| formula | space group | case | method | remark | result |
|---|---|---|---|---|---|
| SnMn$_4$GeBr$_{12}$ | C2/m, monoclinic | - | ML-r2SCAN+U+rVV10 | - | electron band mass 1.22 m0 |
| Sb6SiS4 | Cmcm | - | ML-r2SCAN, quasi-harmonic to first order | - | average linear CTE at 300 K (r2SCAN) 16.1 ×10⁻⁶ K⁻¹ |
| tetragonal SnO$_2$(101) covered by hexagonal YSF(0001) | - | - | ML-r2SCAN+rVV10 with HSE06 band edges | - | VBO (YSF relative to SnO$_2$) 1.51 eV |
| Li$_8$GeS$_6$ | Pna2$_1$, orthorhombic | - | ML-r2SCAN meta-GGA | - | enthalpy of formation -1.31 eV atom⁻¹ |
| Li2Zn2Ga2P2S3O8 | I41/a | at 300 K | ML-r2SCAN meta-GGA | - | lattice thermal conductivity without isotope scattering 2.04 W/(m·K) |
| CaSrBaSeO$_6$ | R3, rhombohedral | - | ML-HSE06 hybrid DFT | - | enthalpy of formation -2.19 eV atom⁻¹ |
| GeI2 | P-3m1 | (0001) surface | ML-r2SCAN+rVV10 | - | γ$_{surf}$ 0.12 J/m2 |
| Bi$_2$ZnSnO$_6$ (bismuth zinc tin oxide) | P2$_1$/c, monoclinic | (010) facet | ML-r2SCAN meta-GGA | - | VBM depth below vacuum 5.93 eV |
| Bi | R-3m | dilute Pt solute | ML-r2SCAN+rVV10 | - | solution enthalpy referenced to the pure solute element 0.73 eV |
| CsPSe2 | P21/c | (010) surface | ML-r2SCAN meta-GGA | - | VBM depth below vacuum 4.32 eV |
| Ag$_3$AsS$_4$ | P$\bar{4}$3n, cubic | calculated at 300 K | ML-r2SCAN+rVV10 | - | lattice thermal conductivity without isotope scattering 0.35 W/(m·K) |
| La$_{0.5}$Bi$_{0.5}$Al$_{0.75}$Sc$_{0.25}$O$_3$–PbSnO$_3$ heterointerface (substrate: LaGaO$_3$(001)) | - | - | an ML model of a dielectric-dependent hybrid + spin-orbit coupling | this method failed a lab check | VBO (La$_{0.5}$Bi$_{0.5}$Al$_{0.75}$Sc$_{0.25}$O$_3$ relative to PbSnO$_3$) -0.27 eV |
| HfSi/GaN(10$\bar{1}$0) Schottky contact | - | - | ML-r2SCAN meta-GGA | - | energy per unit interface area 0.95 J/m2 |
| amorphous Au79N21 oxide | - | - | an ML model of a learned potential | - | density 4.55 g/cm³ |
| ZrSi35C36 | P3m1 | - | ML-r2SCAN meta-GGA | - | G 195 GPa |
| SrPd$_2$P$_2$ (strontium palladium phosphide) | P4/mmm, tetragonal | - | ML-GGA-PBEsol | - | electrical resistivity at 300 K 17.9 μΩ-cm |
| MgHgBe2S4 | I-42m | In on Be's site | ML-HSE06 hybrid DFT | further charges may be stable | (1+/0) donor level above the valence band 3.03 eV |
| SrBi$_2$Te$_4$ (strontium bismuth telluride) | R$\bar{3}$m, rhombohedral | - | ML-HSEsol | - | static dielectric constant κ 36.0 |
| intermetallic Ta$_2$Rh$_3$ | Fdd2, orthorhombic | - | ML-r2SCAN meta-GGA | - | plasma energy 2.49 eV |
| YPt$_2$/InAs(110) Schottky contact | - | - | ML-r2SCAN meta-GGA | - | energy per unit interface area 0.37 J/m2 |
| Ca3Ga2As2P2 | I-4 | La on Ca's site, in the growth that favours it most | ML-r2SCAN with HSE06 band edges | further charges may be stable | defect formation energy at mid-gap 0.81 eV |
| GaAsSb (Sb content 43.75%)–GaPSb (Sb content 50%) heterointerface (substrate: InAs$_{0.875}$P$_{0.125}$(001)) | - | - | ML-HSE06 + spin-orbit coupling | this method failed a lab check | VBO (GaAs$_{0.5625}$Sb$_{0.4375}$ relative to GaP$_{0.5}$Sb$_{0.5}$) 0.06 eV |
| Nd$_3$N$_2$Cl(0001) surface | P6$_3$/mmc, hexagonal | - | ML-r2SCAN+rVV10 | - | γ$_{surf}$ 0.75 J/m2 |
| 1L Bi$_2$Te$_3$/As(0001) interface | - | - | ML-r2SCAN+rVV10 | - | ideal work of separation (unrelaxed) 0.28 J/m2 |
| glassy Ta–Au–N (37 at.% Ta, 4 at.% Au and 59 at.% N) | - | - | ML-r2SCAN meta-GGA | a learned potential made the glass; the modulus is about 15% above a fully relaxed glass's | Young's modulus of elasticity 160 GPa |
| LaSiNbO$_6$ | Pna2$_1$, orthorhombic | neutral missing O atom, O-rich conditions | ML-HSE06 hybrid DFT | - | formation energy 5.88 eV |
| cubic KCl(100)/tetragonal WSi$_2$(001) | - | - | ML-r2SCAN+rVV10 | this method failed a lab check | work of separation 0.31 J/m2 |
| intermetallic CoPt$_7$Cu$_4$ | P$\bar{3}$m1, trigonal | - | ML-r2SCAN meta-GGA | - | plasma energy 6.46 eV |
| CoSb/3C-SiC(001) Schottky contact | - | - | ML-r2SCAN meta-GGA | - | energy per unit interface area 1.88 J/m2 |
| intermetallic Ho$_2$TaPt$_9$ | P4/mmm, tetragonal | - | ML-r2SCAN meta-GGA | - | electrical resistivity at 300 K 16.4 μΩ-cm |
| glassy W–Zr–N (66 at.% W, 18 at.% Zr and 16 at.% N) | - | - | ML-r2SCAN meta-GGA | a learned potential made the glass; the modulus is about 15% above a fully relaxed glass's | Young's modulus of elasticity 199 GPa |
| In$_{0.3125}$Al$_{0.3125}$Ga$_{0.375}$As$_{0.3125}$Sb$_{0.6875}$–InGaAs (In content 75%) heterointerface (substrate: InP(001)) | - | - | ML-HSE06 + spin-orbit coupling | this method failed a lab check | CBO (In$_{0.75}$Ga$_{0.25}$As relative to In$_{0.3125}$Al$_{0.3125}$Ga$_{0.375}$As$_{0.3125}$Sb$_{0.6875}$) -0.89 eV |